Neural-network predictions for materials that may not exist

compound  space group  system  theory  remark  result
Sc4Co12Si4CN3  R3m  -  ML-r²SCAN  -  estimated band gap 0.00 eV
Bi2PdZrO6  C2  -  ML-HSE  -  electronic permittivity 5.95
LiYVWO6  P42/n  -  ML-r²SCAN  -  energy of formation -2.78 eV/atom
glassy Te0.54Ag0.46  -  -  ML-r2SCAN+rVV10  a learned potential made the glass  formation energy 0.01 eV/atom
Ba2CoTeO6  P-1  -  ML-r2SCAN and HSE06  -  static permittivity 16.6
Li2PbI4  Cmmm  -  ML-r2SCAN+rVV10  -  hole mass 0.95 m_e
Li3Ga3GeTe4Se4  P2  -  ML-HSE  -  estimated band gap 1.99 eV
amorphous Si78Ta22 oxynitride with 35% N  -  -  ML-r²SCAN  a learned potential made the glass  formation energy -2.15 eV/atom
β-AlIn0.25Ga0.75O3/β-(Al0.75In0.25)2O3 heterojunction on β-Al0.75Ga1.25O3(001)  -  -  an ML model of a dielectric-dependent hybrid + SOC  this method failed a lab check  hole barrier from the first layer into the second 0.08 eV
Mg28MnFe2NiO32  Pmmm  -  ML-r²SCAN  -  electronic permittivity 3.50
Sr4Ca4Ti3Sn5O24(100)  P-1  -  ML-r²SCAN  -  surface energy 1.28 J/m2
Ca2TiIr3  P63/mmc  one calcium and one titanium atom with their lattice sites swapped, charge: 0  ML-r²SCAN  -  energy to exchange two nearby atoms 1.82 eV